Machine-learning estimates, not calculations

fcc Cu (100)/cubic LaZn (100) by estimated r²SCAN+rVV10 → interfacial work of separation 3.02 J/m2
hexagonal Nb3S4 (10-10)/trigonal SnSe2 (0001) by estimated r²SCAN+rVV10 (remark: this method failed a lab check: work of separation) → interfacial work of separation 1.23 J/m2
P63/mmc Ti2AlN(0001) on 4H SiC(10-10) by estimated r²SCAN+rVV10 (remark: this method failed a lab check: work of separation) → interfacial work of separation 4.6 J/m2
monoclinic ZrTe3 (001)/cubic CdTe (110) by estimated r²SCAN+rVV10 (remark: this method failed a lab check: work of separation) → interfacial work of separation 0.21 J/m2
cubic RuAl (110)/cubic GaSb (110) by estimated r²SCAN+rVV10 (remark: this method failed a lab check: work of separation) → interfacial work of separation 2.34 J/m2
cubic LaMg2 (110)/hexagonal Ti (10-11) by estimated r²SCAN+rVV10 → interfacial work of separation 2.5 J/m2
fcc Cu (111)/tetragonal CuAlS2 (110) by estimated r²SCAN+rVV10 (remark: this method failed a lab check: work of separation) → interfacial work of separation 1.24 J/m2
interface between Ga (010) and zinc blende-type BN (110) by estimated r²SCAN+rVV10 (remark: this method failed its lab check) → interfacial work of separation 0.76 J/m2
B2 LiTl (111)/tetragonal Mo3B2 (110) by estimated r²SCAN+rVV10 → interfacial work of separation 2.57 J/m2
zinc-blende AgI (110)/cubic CsPbF3 (100) by estimated r²SCAN+rVV10 → interfacial work of separation 0.27 J/m2
tetragonal PbClF (001)/orthorhombic FeP2 (101) by estimated r²SCAN+rVV10 → interfacial work of separation 0.59 J/m2
hexagonal YGa2 (10-11)/orthorhombic YGe3 (001) by estimated r²SCAN+rVV10 → interfacial work of separation 1.87 J/m2
rhombohedral KPrO2 (10-14)/trigonal Te (10-10) by estimated r²SCAN+rVV10 → interfacial work of separation 0.5 J/m2
tetragonal BaCu2O2 (001)/tetragonal ThOTe (001) by estimated r²SCAN+rVV10 → interfacial work of separation 0.67 J/m2
RuAl(110) on ZnAl2O4(001) (spinel structure) by estimated r²SCAN+rVV10 (remark: this method failed a lab check: a work of adhesion's change between two substrates) → interfacial work of separation 1.16 J/m2
tetragonal Nb5Se4 (100)/trigonal Ni2In3 (10-10) by estimated r²SCAN+rVV10 → interfacial work of separation 0.94 J/m2
cubic ScPd3 (111)/rhombohedral B (10-11) by estimated r²SCAN+rVV10 (remark: this method failed a lab check: work of separation) → interfacial work of separation 3.51 J/m2
hexagonal CdS (0001)B/rhombohedral NaYS2 (0001) by estimated r²SCAN+rVV10 → interfacial work of separation 1.14 J/m2
cubic CdTe (110)/pyrochlore-type La2Zr2O7 (110) by estimated r²SCAN+rVV10 → interfacial work of separation 0.38 J/m2
Im-3m Ta(110) on Pm-3m SrMg(110) by estimated r²SCAN+rVV10 → interfacial work of separation 2.11 J/m2
cubic Ba3SnO (110)/rhombohedral AgScO2 (0001) by estimated r²SCAN+rVV10 (remark: this method failed a lab check: work of separation) → interfacial work of separation 2.4 J/m2
hexagonal MnSb (10-10)/orthorhombic Zr3AlN (021) by estimated r²SCAN+rVV10 → interfacial work of separation 2.33 J/m2
hexagonal AlN (10-10)/trigonal CaZn2As2 (10-11) by estimated r²SCAN+rVV10 → interfacial work of separation 1.07 J/m2
cubic Ge (100)/cubic SrO (100) by estimated r²SCAN+rVV10 → interfacial work of separation 0.72 J/m2